Machine-learning estimates, not calculations

1. ferroelectric orthorhombic hafnium oxide, defect pair of a Si atom occupying an O lattice site and a P atom occupying a Hf lattice site: estimated DFT-HSE06 (remark: shallow levels aren't counted) (-1/-3) charge transition level above the VBM 4.85 eV
2. beta-silicon carbide, defect pair of an Y atom occupying a Si lattice site and a Cl atom occupying a C lattice site: ML-predicted DFT-HSE06 E_bind (> 0 is attractive) for (Cl_C–Y_Si)^{+1} formed from Cl_C^{+2} + Y_Si^{-1} 1.8 eV
3. sapphire (alumina), defect pair of a Si atom occupying an Al lattice site and a Fe atom occupying an Al lattice site: ML-DFT-HSE06 (remark: shallow levels aren't counted) (+1/0) charge transition level below the CBM 4.39 eV